ML estimates for real and hypothetical materials (not simulated directly):

We ran ML-r²SCAN+rVV10 with HSE06 band edges on the point defect Mg_Li in Li2GaAlSe4 (I-4, #82) (under the most favorable growth conditions for the defect) (remark: further charges may be stable) and found that its formation energy ΔE_f with the Fermi level at the center of the bandgap is 0.16 eV.

We ran ML-r²SCANh on LaLi8Ga7O16 (P1, #1) and found that its E_form is -2.29 eV/atom.

When Mg3V4InFeO15 (P-1) is calculated with ML-r²SCAN+U, the electron effective mass is 13.8 m_0.

When a Dy12GeO20(110) slab (I23, #197) is calculated with ML-RPBE, the RPBE ΔE_ads(*S) is -0.23 eV.

We ran ML-r²SCAN+U on Li2FeRhSi4O12 (C2) (remark: without LO-TO splitting) and found that its highest-frequency Γ mode without LO–TO splitting is 1089 1/cm.

When K3NaSi6Se4 (Cmce, #64) is calculated with ML-G0W0 with spin-orbit coupling, the estimated band gap E_g is 2.01 eV.

We ran ML-DFT (r2SCAN) on RaCaSiTe4 (Cc) and found that its optical permittivity ε_opt is 6.32.

When the (101) surface of BaSr2C3N6 (C2/m) (from the bulk band edges) is calculated with ML-hybrid DFT (HSE06), the ionisation energy is 5.19 eV.

We ran ML-r²SCAN+rVV10 on a Sr6B2SbAsN4(10-1) slab (P1, #1) and found that its ionisation energy is 2.78 eV.

When C15H11NO2S6 (P-1, #2) is calculated with ML-hybrid DFT (HSE06), the optical permittivity ε_opt is 3.75.

We ran ML-DFT (r2SCAN) on NaAcAg2O3 (R-3m) (temperature: 300) and found that its isotopically pure average lattice thermal conductivity at room temperature (r2SCAN, BTE) is 3.3 W/(m K).

When amorphous Te58Se42 is calculated with ML-hybrid DFT (HSE06) (remark: a learned potential made the glass), the estimated electronic band gap ignoring tail states is 1.29 eV.